Estimated by a model fitted to DFT

{"compound": "YbSi2 (10-11) on Ti2AlC (0001)", "method": "ML-predicted r2SCAN+rVV10", "work of separation W_sep [J/m2]": 3.55}
{"compound": "CoAl(110) on N-ended TaN(10−12) (tungsten carbide structure)", "method": "ML-predicted r2SCAN+rVV10", "remark": "this method has passed no lab check, and failed one on pairs that react", "work of separation W_sep [J/m2]": 2.43}
{"compound": "NbIr3 (100) on InAs (100)", "method": "ML-predicted r2SCAN+rVV10", "remark": "this method failed a lab check: work of separation", "work of separation W_sep [J/m2]": 3.53}
{"compound": "VNi3 (101) on Ta2Ni (110)", "method": "ML-predicted r2SCAN+rVV10", "work of separation W_sep [J/m2]": 5.54}